## NaKSb2Se4 (space group P-1), absolute temperature 300 K
ML-DFT-r2SCAN results
isotopically pure lattice thermal conductivity: 0.62 W/(m K)

## Sc2Ba2Se5 (space group Cmc2_1)
ML-r2SCAN+rVV10 results
isotope-pure κ_ph at T = 300 K, averaged over directions (BTE, r2SCAN): 1.29 W/(m K)

## LiZn2IO6 (space group P21/c), at 300 K
ML-DFT-r2SCAN results
isotopically pure lattice thermal conductivity: 2.46 W/(m K)

## Sn2Au3Ge3P6 (space group I-43m), temperature: 300
ML-r2SCAN+rVV10 results
isotope-pure κ_ph at T = 300 K, averaged over directions (BTE, r2SCAN): 0.66 W/(m K)

## La6Ce3N10 (space group P1), at 300 K
ML-DFT-r2SCAN results
isotopically pure lattice thermal conductivity: 2.57 W/(m K)

## Ni2SiO4 (space group Pnma)
ML-DFT-r2SCAN results
isotope-pure κ_ph at T = 300 K, averaged over directions (BTE, r2SCAN): 12.2 W/(m K)

## MnNdGe2O7 (space group Cmme), absolute temperature 300 K
ML-r2SCAN+U results
isotopically pure lattice thermal conductivity: 6.9 W/(m K)

## La3Bi5O12 (space group I-43m), at 300 K
ML-DFT-r2SCAN results
isotopically pure lattice thermal conductivity: 1.82 W/(m K)

## RbLiCdSe2 (space group I-4m2)
ML-DFT-r2SCAN results
isotope-pure κ_ph at T = 300 K, averaged over directions (BTE, r2SCAN): 1.20 W/(m K)

## Ba2MgAs2 (space group P-4n2)
ML-r2SCAN+rVV10 results
isotope-pure κ_ph at T = 300 K, averaged over directions (BTE, r2SCAN): 2.00 W/(m K)

## ordered ZnSb0.5As0.5 (space group P2_12_12_1), temperature: 300
ML-r2SCAN+rVV10 results
isotope-pure κ_ph at T = 300 K, averaged over directions (BTE, r2SCAN): 2.16 W/(m K)

## CoCaSbO5 (space group P2_1), absolute temperature 300 K
ML-DFT-r2SCAN results
isotopically pure lattice thermal conductivity: 3.6 W/(m K)

## Hg7Ag8In8MgS24 (space group Cm)
ML-r2SCAN+rVV10 results
isotope-pure κ_ph at T = 300 K, averaged over directions (BTE, r2SCAN): 0.39 W/(m K)

## Cu4CaO5 (space group Pmmn), absolute temperature 300 K
ML-r2SCAN+U results
isotopically pure lattice thermal conductivity: 7.9 W/(m K)

## AcLaK2O4 (space group P2/m), absolute temperature 300 K
ML-DFT-r2SCAN results
isotopically pure lattice thermal conductivity: 2.95 W/(m K)

## Mg2NCl (space group I4_1/amd)
ML-DFT-r2SCAN results
isotope-pure κ_ph at T = 300 K, averaged over directions (BTE, r2SCAN): 9.3 W/(m K)